ML estimates for real and hypothetical materials (not calculations).

We ran ML-r2SCAN+rVV10 on C11H12O2 in P-1 and found that its C66 is 7 GPa. When Y5ZnGa4 intermetallic in P4/mmm is calculated with ML-r²SCAN, the total solar absorptance of an opaque surface is 41 %. When Ca9Ge14Pd2Pt7Rh4 in P1 is calculated with ML-r²SCAN (remark: probably metallic, and in good metals electrons carry most of the heat), the minimum lattice thermal conductivity κ_min is 0.72 W/mK. We ran ML-r²SCAN on Ag8PdPtAu8 intermetallic in I4/mmm and found that its absorption cross section per unit volume of a small sphere in water from 700 to 1350 nm is 2.7 μm²/μm³. We ran ML-r²SCAN on Hf2Zr8In4N3 (hafnium zirconium indium nitride) in P2/m and found that its Poisson's ratio (μ) is 0.27. When K4PuO5 (potassium plutonium oxide) in I4 is calculated with ML-r2SCAN shifted to the HSE06 gap, the Abbe coefficient is 25. We ran ML-r2SCAN+rVV10 on K2SeS4 in P21/c and found that its cohesive energy (E_coh) is 3.1 eV atom⁻¹. When Os(0001) on N-ended TaN(11−21) (ε-TaN structure) is calculated with ML-r2SCAN+rVV10 (remark: this method failed a lab check), the adhesion energy W_ad (capped at twice the metal's surface energy) is 3.5 J/m2. We ran ML-r2SCAN+U on KVO2 (potassium vanadium oxide) in C2/m and found that its predicted direct gap E_g^dir is 1.3 eV. When GeYb3Pd in Pm-3m is calculated with ML-r²SCAN, the bare Drude plasma energy is 1.9 eV. We ran ML-HSE06 on the (001) surface plane of RhSnTe (rhodium tin telluride) in P21/c (from the bulk band edges) and found that its electron affinity (EA) is 4.3 eV. We ran ML-r²SCAN on YLaNb5Si2 in P4/mmm and found that its luminous transmittance T_lum for a 10 nm thin film is 21 %.